Calculated results with some random noise added

compound & symmetry & case & functional & result \\
\hline
diamond cubic Si & - & nearest-neighbor pair of Zn on the Si site and As on the Si site & approximate HSE06 & transition level above valence band (0/-1) 0.33 eV \\
alpha-quartz SiO2 & P3221 & Ga at a Si site paired with a Na_i interstitial & approximate HSE06 & +1/0 ionization level above the VBM 0.56 eV \\
InGaZnO4 & P2/m & W at a site normally held by In immediately neighbouring the N-on-O substitution, an ordered alloy & approximate HSE06 & +2/+1 thermodynamic level (from VBM) 3.15 eV \\
wurtzite AlN & - & Sc at a site normally held by Al adjacent to substitutional Be on the Al site & approximate HSE06 & transition level for 0/-1 relative to the VBM 0.98 eV \\